Surrogate-model predictions

crystal & symmetry & system & method & remark & result \\
\hline
C & Fd-3m, cubic & Na–H defect pair (Na_C–H_i) & estimated HSE & shallow levels aren't counted & charge-state transition level (−1/−2) referenced to the VBM 3.18 eV \\
m-HfO2 & - & H–Mn defect pair (H_i–Mn_i) & surrogate HSE & shallow levels aren't counted & charge-state transition level (+3/+2) referenced to the VBM 2.42 eV \\
4H-SiC & P63mc & Be on C's site next to O on C's site & surrogate HSE & shallow levels aren't counted & charge-state transition level (+1/0) referenced to the VBM 0.66 eV \\
theta-Al2O3 & - & Ge–Sc defect pair (GeAl–ScAl) & ML-HSE & shallow levels aren't counted & charge-state transition level (+1/−1) referenced to the VBM 5.1 eV \\
zinc-blende SiGe & - & Ga–O defect pair (GaSi–OSi), an ordered alloy & surrogate HSE & shallow levels aren't counted & acceptor ionization energy (0/−1) 0.65 eV \\
2H-WSe2 & P63/mmc & Hf on W's site next to Ti on W's site & estimated HSE & shallow levels aren't counted & charge-state transition level (−2/−3) referenced to the VBM 1.19 eV \\
diamond-cubic Ge & - & Te–Cr defect pair (Te_Ge–Cr_i) & estimated HSE & shallow levels aren't counted & charge-state transition level (+2/+1) referenced to the VBM 0.61 eV \\
sinoite (Si2N2O) & - & Sc–Ti defect pair (ScSi–TiSi) & surrogate HSE & shallow levels aren't counted & charge-state transition level (+1/0) referenced to the VBM 0.25 eV \\
rhombohedral perovskite LaAlO3 & - & Fe–vacancy defect pair (FeLa–VAl) & ML-predicted HSE & shallow levels aren't counted & charge-state transition level (+1/0) referenced to the VBM 0.78 eV \\
diamond cubic Si & Fd-3m & interstitial Cu next to interstitial Fe & ML-HSE & shallow levels aren't counted & charge-state transition level (+2/+1) referenced to the VBM 0.29 eV \\
HfZrO4 & Pc, monoclinic & Mn–Ti defect pair (MnZr–TiHf), an ordered alloy & ML-HSE & shallow levels aren't counted & acceptor ionization energy (0/−1) 1.94 eV \\
wurtzite GaN & P63mc, hexagonal & C–Li defect pair (C_i–Li_i) & ML-predicted HSE & shallow levels aren't counted & acceptor ionization energy (0/−1) 3.12 eV \\
m-ZrO2 & - & Nb–W defect pair (NbZr–WZr) & ML-estimated HSE & shallow levels aren't counted & acceptor ionization energy (0/−1) 4.42 eV \\
ZB InP & - & Se–W defect pair (SeP–WIn) & estimated HSE & shallow levels aren't counted & charge-state transition level (+2/+1) referenced to the VBM 0.88 eV \\
ZnTe & F-43m & Nb on Zn's site next to Sc on Zn's site & ML-estimated HSE & shallow levels aren't counted & charge-state transition level (+2/+1) referenced to the VBM 0.99 eV \\
zinc-blende GaAs & - & Ba–N defect pair (BaGa–NAs) & ML-HSE & shallow levels aren't counted & charge-state transition level (+1/0) referenced to the VBM 0.16 eV \\
hexagonal BN & - & Ga–Mn defect pair (Ga_N–Mn_i) & surrogate HSE & shallow levels aren't counted & charge-state transition level (+1/0) referenced to the VBM 3.12 eV \\
2H-AlN & - & Si–Fe defect pair (Si_Al–Fe_i) & estimated HSE & shallow levels aren't counted & charge-state transition level (+2/+1) referenced to the VBM 2.71 eV \\
InGaZnO4 & P2/m, monoclinic & Sn–Zr defect pair (SnZn–ZrGa), an ordered alloy & ML-HSE & shallow levels aren't counted & charge-state transition level (+2/+1) referenced to the VBM 2.86 eV \\
molybdenite (MoS2) & P63/mmc, hexagonal & La–N defect pair (La_Mo–N_i) & ML-estimated HSE & shallow levels aren't counted & charge-state transition level (+1/0) referenced to the VBM 0.06 eV \\
alpha-quartz GeO2 & P3121, trigonal & B–Hf defect pair (BGe–HfGe) & surrogate HSE & shallow levels aren't counted & acceptor ionization energy (0/−1) 1.82 eV \\
zinc-blende ZnS & - & Na–Te defect pair (NaZn–TeS) & ML-estimated HSE & shallow levels aren't counted & charge-state transition level (+3/+2) referenced to the VBM 0.06 eV \\
quartz (SiO2) & P3221, trigonal & N–Na defect pair (N_i–Na_i) & ML-HSE & shallow levels aren't counted & charge-state transition level (+3/+2) referenced to the VBM 0.24 eV \\
cubic Sc2O3 & Ia-3 & Ba on Sc's site next to Ge on Sc's site & surrogate HSE & shallow levels aren't counted & charge-state transition level (+1/0) referenced to the VBM 1.11 eV \\